These calculated values have been blurred a little, so none is exact.

For the Sn-O pair (Sn_In–Oᵢ) in c-In₂O₃, the complex binding energy (Sn_In⁺¹ + Oᵢ⁻² ⇌ (Sn_In-Oᵢ)⁻¹, positive if bound) expected from approximate DFT (r2SCAN) is 1.31 eV.
For the F-vacancy pair (F_O–Vac_O) in theta-Al₂O₃ (C2/m, #12), the transition level (+3/+1) above Ev at the approximate DFT (r2SCAN) level of theory is 1.53 eV.
Going by approximate r2SCAN+rVV10 with HSE06 band edges, the valence band offset Ev(film) − Ev(substrate) for the YF₃(010)/InAs(110) interface should be -5.69 eV.
Estimated conduction band offset Ec(top layer) − Ec(bottom layer) for a vertical In2Se3-up/BiTeI heterostructure of monolayers (approximate r2SCAN+rVV10 with HSE06 band edges): about -1.00 eV.
For Ta in Al at 650 K, the approximate DFT (r2SCAN) strongest segregation energy is -0.4 eV.
Estimated complex binding energy (Ca_Al⁺¹ + Ca_Al⁺¹ ⇌ (Ca_Al-Ca_Al)⁺², positive if bound) for Ca on Al's site next to Ca on Al's site in wurtzite AlN (P63mc) (approximate hybrid DFT (HSE06)): 0.26 eV.
Going by approximate DFT (r2SCAN), the lowest energy found relative to the nearest-neighbour configuration for defects 4.56 Å apart in charge state 0 for Cl on O's site next to N on O's site in wurtzite ZnO (P63mc) should be 0.18 eV.
In the case of As substituting for Si in plane 3 (site 4, 4 Si neighbors) at the a-Ti₀.₅₀Si₀.₅₀/Si interface, sample 14, the segregation energy ΔE_seg vs. bulk from approximate r2SCAN (Ansatz, on VASP's structure) is -0.9 eV.
